Estimates for ideal, clean interfaces

ML-r2SCAN+rVV10 predicts that a film of I-4 ZnGa<sub>2</sub>Se<sub>4</sub>(100) on Pa-3 RuS<sub>2</sub>(100) has a work of separation W<sub>sep</sub> of 0.65 J/m².

ML-r2SCAN+rVV10 gives Fm-3m Ir(110) on Fm-3m SrSe(100) (remark: this method failed a lab check: work of separation) a work of separation W<sub>sep</sub> of 1.6 J/m².

ML-r2SCAN+rVV10 gives I4/mmm In(001) on P4/nmm LaSF(001) (remark: this method failed a lab check: work of separation) a work of separation W<sub>sep</sub> of 0.48 J/m².

ML-r2SCAN+rVV10 gives a film of P6<sub>3</sub>/mmc Re(0001) on P6/mmm TaB<sub>2</sub>(0001) a work of separation W<sub>sep</sub> of 5.64 J/m².

ML-r2SCAN+rVV10 gives a film of P-6m2 ZrTe(10-11) on Pmmn CuTe(001) a work of separation W<sub>sep</sub> of 1.26 J/m².

ML-r2SCAN+rVV10 predicts that Pm-3m Na3OCl(100) on I-42d AgAlSe2(101) has a work of separation W<sub>sep</sub> of 1.11 J/m².

ML-r2SCAN+rVV10 predicts that P-62m Pd2Si(10-10) on R-3 ZnSnF6(01-12) (remark: this method failed a lab check: work of separation) has a work of separation W<sub>sep</sub> of 0.5 J/m².

ML-r2SCAN+rVV10 gives a film of Fm-3m CoSi<sub>2</sub>(110) on Pm-3m TiRe(110) a work of separation W<sub>sep</sub> of 4.82 J/m².

ML-r2SCAN+rVV10 predicts that a film of Fm-3m PtIn<sub>2</sub>(110) on Immm V<sub>3</sub>B<sub>4</sub>(001) has a work of separation W<sub>sep</sub> of 2.92 J/m².

ML-r2SCAN+rVV10 predicts that a film of I4/mcm Ta<sub>2</sub>B(101) on Pm-3m TbMg(100) has a work of separation W<sub>sep</sub> of 3.3 J/m².

ML-r2SCAN+rVV10 predicts that a film of Fm-3m PtIn<sub>2</sub>(111) on Imm2 Cu<sub>2</sub>SnTe<sub>3</sub>(101) has a work of separation W<sub>sep</sub> of 1.29 J/m².

ML-r2SCAN+rVV10 predicts that Pm-3m BaNbO3(100) on R32 Ni3Se2(10-11) has a work of separation W<sub>sep</sub> of 1.56 J/m².

ML-r2SCAN+rVV10 predicts that a film of P4<sub>2</sub>/mnm Ti<sub>2</sub>N(110) on Fd-3m YPt<sub>2</sub>(110) has a work of separation W<sub>sep</sub> of 4.09 J/m².

ML-r2SCAN+rVV10 gives P213 PdGa(111) on F-43m BAs(111)B (remark: this method failed a lab check: work of separation) a work of separation W<sub>sep</sub> of 2.76 J/m².

ML-r2SCAN+rVV10 predicts that I41md NbAs(001) on I4/mmm TiGa3(112) has a work of separation W<sub>sep</sub> of 3.78 J/m².

ML-r2SCAN+rVV10 gives a film of P6<sub>3</sub>/mmc Tl(0001) on Fm-3m Ag(111) a work of separation W<sub>sep</sub> of 1.41 J/m².

ML-r2SCAN+rVV10 predicts that P6/mmm CoSn(0001) on Pmmn Ag3Sn(100) has a work of separation W<sub>sep</sub> of 2.26 J/m².

ML-r2SCAN+rVV10 gives Pnma LaYO3(110) on P63/mmc K3P(10-10) a work of separation W<sub>sep</sub> of 0.77 J/m².

ML-r2SCAN+rVV10 predicts that a film of Fm-3m Pt(111) on Fm-3m Co<sub>2</sub>MnSi(211) has a work of separation W<sub>sep</sub> of 4.36 J/m².

ML-r2SCAN+rVV10 predicts that P6/mmm HfB2(0001) on P63/mmc ZrNi3(0001) has a work of separation W<sub>sep</sub> of 5.63 J/m².

ML-r2SCAN+rVV10 predicts that a film of P4<sub>2</sub>/mnm TaO<sub>2</sub>(101) on Fd-3m ScNi<sub>2</sub>(111) has a work of separation W<sub>sep</sub> of 3.05 J/m².

ML-r2SCAN+rVV10 gives a film of R-3m Sr<sub>2</sub>NBr(0001) on I4<sub>1</sub>/amd YPO<sub>4</sub>(100) a work of separation W<sub>sep</sub> of 0.27 J/m².

ML-r2SCAN+rVV10 predicts that Fd-3m Ca2Nb2O7(110) on Pa-3 MgTe2(110) has a work of separation W<sub>sep</sub> of 0.53 J/m².

ML-r2SCAN+rVV10 gives a film of I4/mmm Gd<sub>2</sub>BiO<sub>2</sub>(001) on I4<sub>1</sub>/a BaWO<sub>4</sub>(112) (remark: this method failed a lab check: work of separation) a work of separation W<sub>sep</sub> of 1.79 J/m².